Surrogate-model predictions

tetragonal MoSi2(101)/cubic Cu(111) stack
functional: estimated r²SCAN+rVV10
work of separation (WoS): 3.5 J m-2

hexagonal CaP(10-10)/monoclinic Ca3WO6(10-1) stack
functional: estimated r²SCAN+rVV10
work of separation (WoS): 2.1 J m-2

ThO2(111)–Cu3Au(111) interface
functional: estimated r²SCAN+rVV10
remark: this method failed a lab check: a work of adhesion's change between two substrates
interfacial cleavage energy: 0.9 J m-2

tetragonal LaCuOS(001)/cubic Co3O4(100) stack
functional: estimated r²SCAN+rVV10
work of separation (WoS): 2.3 J m-2

cubic Al(111)/tetragonal InBi(001) stack
functional: estimated r²SCAN+rVV10
work of separation (WoS): 0.7 J m-2

P4/mmm FePd(001) on P212121 As2O5(100)
functional: estimated r²SCAN+rVV10
remark: this method failed a lab check: work of separation
work of separation (WoS): 3.3 J m-2

Fm-3m HfN(100) on Fm-3m Mg2Ge(111)
functional: estimated r²SCAN+rVV10
remark: this method failed a lab check: work of separation
work of separation (WoS): 1.1 J m-2

cubic SrMg(100)/tetragonal SnO2(100) stack
functional: estimated r²SCAN+rVV10
remark: this method failed a lab check: work of separation
work of separation (WoS): 2.5 J m-2

W(111) [Pm-3n]/cubic V3Sn(111) stack
functional: estimated r²SCAN+rVV10
work of separation (WoS): 6.2 J m-2

W(100) [Im-3m]/monoclinic NbSe3(001) stack
functional: estimated r²SCAN+rVV10
work of separation (WoS): 2.8 J m-2

Pm-3n Nb3Au(100) on Fd-3m HfMo2(110)
functional: estimated r²SCAN+rVV10
work of separation (WoS): 4.6 J m-2

I4/m Nb5Te4(110) on P-3m1 HfS2(0001)
functional: estimated r²SCAN+rVV10
remark: this method failed a lab check: work of separation
work of separation (WoS): 0.3 J m-2

cubic DyH2(111)/hexagonal GaS(0001) stack
functional: estimated r²SCAN+rVV10
remark: this method failed a lab check: work of separation
work of separation (WoS): 0.9 J m-2

cubic NbO(100)/orthorhombic CaH2(001) stack
functional: estimated r²SCAN+rVV10
remark: this method failed a lab check: work of separation
work of separation (WoS): 1.6 J m-2

orthorhombic Sr3As4(110)/tetragonal AgIn5Se8(001) stack
functional: estimated r²SCAN+rVV10
work of separation (WoS): 0.7 J m-2

trigonal Sc2C(10-10)/hexagonal YGa2(0001) stack
functional: estimated r²SCAN+rVV10
work of separation (WoS): 2.1 J m-2